Machine-learning estimates, not calculations

Formula  Symmetry  Case  Method  Remark  Result
h-BN  P63/mmc  interstitial Cl next to interstitial K  ML-HSE06 hybrid DFT  -  E_bind for (Cl(i)-K(i))^{+1} from Cl(i)^{0} + K(i)^{+1} (positive if bound) 0.75 eV
wurtzite AlN  P63mc  B on Al's site next to Si on N's site  ML-predicted HSE06 hybrid DFT  -  E_bind for (B(Al)-Si(N))^{-1} from B(Al)^{0} + Si(N)^{-1} (positive if bound) 1.26 eV
4H-silicon carbide  -  complex of an interstitial Cl atom and an interstitial Na atom  ML-predicted HSE06 hybrid DFT  shallow levels aren't counted  (+2/0) defect level above the top of the valence band 1.95 eV
cuprous oxide  Pn-3m, #224  S diffusing interstitially, cuprite, +2 charge state  ML-predicted r2SCAN meta-GGA  -  migration barrier 0.74 eV